Calculated results with some random noise added

Within approximate HSE06, a complex of aluminum substituting for tin and antimony on the tin site in rutile SnO2 is found to have a transition level for +1/0 relative to the VBM of -0.07 eV.
Ca in place of one Al atom paired with a vacancy on the Al site in wurtzite AlN was studied in approximate HSE06 (remark: Ca_Al–v_Al(+1) can rearrange into a lower defect; the host may rearrange around Ca_Al–v_Al(+1); the host may rearrange around Ca_Al–v_Al(0); Ca_Al–v_Al can rearrange into a lower defect), where its +1/0 charge-state transition energy above the VBM equals 1.11 eV.
Within approximate HSE06, Zr at a Si site paired with an extra, interstitial F atom in quartz (SiO2) (space group P3221) (remark: Zr_Si–F_i(+1) can rearrange into a lower defect; Zr_Si–F_i can rearrange into a lower defect; the host may rearrange around Zr_Si–F_i(+1)) is found to have a E(+1/0) − E_VBM of 0.75 eV.
Within approximate HSE06, B in place of one C atom paired with a C interstitial in cubic diamond (C) is found to have a -1/-2 level, VBM-referenced of 4.97 eV.
Within approximate HSE06, the 1NN complex of the Sb monovacancy with a vacant Ga site in zinc-blende GaSb is found to have a E(0/-2) − E_VBM of 0.6 eV.
The B_C-H_i complex in 4H-SiC was studied in approximate HSE06, where its transition level for 0/-2 relative to the VBM equals 2.9 eV.
Within approximate HSE06, Pd on the Si site in Si-I is found to have a location of ε(0/-1) above the valence band edge of 0.87 eV.
Within approximate HSE06, a N atom at an interstitial site in wurtzite GaN is found to have a thermodynamic charge transition level (+3/+2) from the valence band of 0.1 eV.
The first-neighbour pair formed by an interstitial O atom and a single O interstitial in cubic Y2O3 (space group Ia-3) was studied in approximate HSE06, where its transition level above valence band (0/-2) equals 1.23 eV.
Within approximate HSE06, carbon replacing an aluminum atom paired with a Ge_Al substitution in α-Al2O3 is found to have a transition level above valence band (+1/0) of 4.58 eV.
Al at a Hf site paired with W substituting for Hf in HfZrO4 (space group Pc) (an ordered alloy) was studied in approximate HSE06 (remark: some electrons of Al_Hf–W_Hf(-4) may be the host's own; Al_Hf–W_Hf(-4) may not be converged), where its energy of the -2/-4 transition above the valence band top equals 5.11 eV.
Within approximate HSE06, N in place of one O atom paired with a H_i interstitial in bixbyite In2O3 (remark: N_O–H_i(+6) is lower with its parts further apart; N_O–H_i(+6) may not be converged; N_O–H_i(+4) may not be converged; the host may rearrange around N_O–H_i(+6)) is found to have a (+6/+4) level measured from the valence band maximum of -0.22 eV.
Within approximate HSE06, Ga on Mg's site next to N on O's site in rock-salt MgO is found to have a ε(+2/+1) referenced to the valence band edge of 0.53 eV.
The N_O-V_Zn complex in crystalline InGaZnO4, with Ga and Zn ordered in rows was studied in approximate HSE06 (remark: the host may rearrange around N_O–v_Zn(+5); N_O–v_Zn(+5) may not be converged; N_O–v_Zn(+3) can rearrange into a lower defect; the host may rearrange around N_O–v_Zn(+3); N_O–v_Zn can rearrange into a lower defect), where its ε(+5/+3) referenced to the valence band edge equals 0.67 eV.
A complex of the F-on-O substitution and Zr occupying one La site at nearest-neighbour separation in hexagonal La2O3 (space group P-3m1) was studied in approximate HSE06 (remark: a level of F_O–Zr_La(-2) may be missing), where its (-1/-2) level measured from the valence band maximum equals 5.48 eV.
The Mg_Hf-Zr_Hf complex in monoclinic HfO2 (space group P21/c) was studied in approximate HSE06, where its 0/-2 ionization level above the VBM equals 1.16 eV.